Calculated results with some random noise added

approximate HSE06 run on 4H-silicon carbide (P6_3mc, No. 186), vacancy-assisted diffusion of substitutional Se on Si sites, -2 charge state finished: E_m in the (0 0 1) plane = 4.83 eV
approximate HSE06 run on alpha-Al2O3 (R-3c), Zn on Al's site next to Zn on Al's site finished: acceptor ionization energy (0/-1) = 1.13 eV
approximate HSE06 run on monoclinic hafnium oxide, O–Ti defect pair (O_i–Ti_Hf) finished: (+2/+1) CTL above the VBM = 1.31 eV
approximate HSE06 run on molybdenite (molybdenum disulfide) (P6_3/mmc, No. 194), Ta–N defect pair (Ta_Mo–N_S) finished: acceptor ionization energy (0/-1) = 0.85 eV
approximate HSE06 run on monoclinic gallium oxide, vacancy–Ca defect pair (V_O–Ca_Ga) finished: association energy for Ca_Ga⁺¹ + V_O⁺² ⇌ (Ca_Ga-V_O)⁺³ (positive if bound) = 0.28 eV
approximate HSE06 run on cubic diamond (carbon), C–Al defect pair (C_i–Al_C) finished: association energy for Al_C⁻¹ + C_i⁺¹ ⇌ (Al_C-C_i)⁰ (positive if bound) = 2.86 eV
approximate HSE06 run on bixbyite indium oxide (Ia-3, No. 206), Zr–N defect pair (Zr_In–N_O) finished: association energy for neutral pair from neutral constituents (positive if bound) = 0.85 eV
approximate HSE06 run on gallium arsenide, Si–Cu defect pair (Si_As–Cu_Ga) (remark: Cu_Ga–Si_As can rearrange into a lower defect) finished: (-2/-3) CTL above the VBM = 1.03 eV